| formula | space group | system | functional | remark | result |
|---|---|---|---|---|---|
| InNaI₂ | R3m, No. 160 | - | ML-HSE06 | - | estimated energy band gap 2.6 eV |
| Tl₂SiTe₄ | Pnma, No. 62 | - | ML-r2SCAN+rVV10 | - | electron effective mass 0.4 mₑ |
| HfCoKS₃ | P2₁/m, No. 11 | calculated at 300 K | ML-r2SCAN | - | monoisotopic lattice thermal conductivity 2.6 W m-1 K-1 |
| monolayer phosphorene on Rh(111) | - | - | ML-r2SCAN+rVV10 with HSE06 band edges | this method failed a lab check | electron barrier height 0.5 eV |
| AlRu₂Ga | Fm3̄m, No. 225 | (211) slab | ML-r2SCAN | - | E_surf 2.5 J m⁻² |
| Al₉Ni₃Er | Cm, No. 8 | - | ML-r2SCAN | - | bulk modulus K 121 GPa |
| Ba-doped Al at 500 K | - | - | ML-r2SCAN | - | Gibbs free energy of grain boundary segregation -2.3 eV |
| Ta₀.₇₃Ti₀.₁₇Co₀.₁ metallic glass | - | - | ML-r2SCAN | a learned potential made the glass | density 14.1 g/cc |
| Au₆BaSi₂ | P4/mmm, No. 123 | (001) slab | ML-r2SCAN | - | workfunction 2.1 eV |
| MoZr₂O₇ | P4/mbm, No. 127 | - | ML-r2SCAN, quasi-harmonic to first order | - | average linear CTE at 300 K (r2SCAN) 4 10⁻⁶/K |
| AlSb₀.₅₆₂₅As₀.₄₃₇₅/GaP₀.₄₃₇₅As₀.₅₆₂₅ on a (001) GaAs substrate | - | - | ML-HSE06 with spin–orbit coupling | this method failed a lab check | valence band offset (AlAs₀.₄₃₇₅Sb₀.₅₆₂₅ relative to GaAs₀.₅₆₂₅P₀.₄₃₇₅) 0.4 eV |
| Ga4TiO8 | C2/m | interstitial Ti, in the growth that favours it most | ML-r2SCAN with HSE06 band edges | further charges may be stable | defect formation energy with E_F halfway between the VBM and CBM -1.9 eV |
| PrZn | Pm-3m | - | ML-r2SCAN | - | formation enthalpy -0.3 eV atom⁻¹ |
| CuAu(101) on a monazite-type LaPO₄(001) substrate | - | - | ML-r2SCAN+rVV10 | this method failed a lab check | ideal work of separation 0.7 J m⁻² |
| a-Si₀.₀₉As₀.₁₄S₀.₇₇ | - | - | ML-r2SCAN+D3 | a learned potential made the glass | per-atom formation energy -0.2 eV atom⁻¹ |
| amorphous As44Sb19S37 | - | - | ML-r2SCAN+rVV10 | a learned potential made the glass | energy of formation ΔE_f 0.0 eV atom⁻¹ |
| strontium peroxide | Pna2₁, No. 33 | - | ML-r2SCAN | - | modulus of elasticity in shear 36 GPa |
| Ti₂BiO₆ | P1̄, No. 2 | - | ML-r2SCAN | - | α_V/3 at 300 K 7 10⁻⁶/K |
| scandium monosulfide | Fm3̄m, No. 225 | (111) slab | ML-r2SCAN | - | E_surf 1.2 J m⁻² |
| 1L-h-BN/Bi(011̄2) interface | - | - | ML-r2SCAN+rVV10 | - | unrelaxed W_sep 0.3 J m⁻² |
| a-Ge₀.₆₉Sc₀.₂₆Ta₀.₀₅O₁.₈₉₅ | - | - | ML-r2SCAN | a learned potential made the glass | per-atom formation energy -2.5 eV atom⁻¹ |
| tungsten diselenide | R3m, No. 160 | vacant Se site (Va(Se)), at the chemical potential limit most favorable to the defect | ML-r2SCAN+rVV10 with HSE06 band edges | further charges may be stable | defect formation energy with E_F halfway between the VBM and CBM 2.2 eV |
| crystalline MoOs on amorphous HfO2 | - | - | ML-r2SCAN | a learned potential made the glass | rigid work of separation 2.7 J m⁻² |
| Cs6Mg3Zn5Sn2As10 | Ibam | - | ML-r2SCAN+rVV10 | - | bulk modulus K 31 GPa |
| Ti₁₂Sm₁₅SrO₄₈ | P1, No. 1 | - | ML-r2SCAN | - | hole effective mass m_h* 6 mₑ |
| a-Ti₀.₇₂Ge₀.₂₈O₂ | - | - | ML-r2SCAN+rVV10 | a learned potential made the glass | E-modulus 98 GPa |
| Be₇PdNb | R3̄m, No. 166 | neutral vacant Nb site (Va(Nb)), Nb-rich conditions | ML-r2SCAN+rVV10 | - | defect formation enthalpy ΔH_f 3.3 eV |
| Cd4Ti3O10 | C2 | - | ML-r2SCAN | - | formation enthalpy -2.4 eV atom⁻¹ |
| KFeTe2 | I-42d | (110) surface | ML-r2SCAN+rVV10 | - | VBM depth below vacuum 4.6 eV |
| β-Ga₂O₃/β-Ga₁.₇₅Al₀.₂₅O₃ on a (010) β-Al₀.₂₅In₀.₂₅Ga₁.₅O₃ substrate | - | - | an ML model of a dielectric-dependent hybrid with spin–orbit coupling | this method failed a lab check | valence band offset (β-Ga₂O₃ relative to β-Al₀.₂₅Ga₁.₇₅O₃) 0.0 eV |
| SrP₂O₄ | C2, No. 5 | (100) slab, from the bulk band edges | ML-HSE06 | - | VBM depth below vacuum 6.6 eV |
| Ba2InIrO6 | C2/m | V on Ir's site | ML-HSE06 | further charges may be stable | (1+/0) defect level above the top of the valence band 0.5 eV |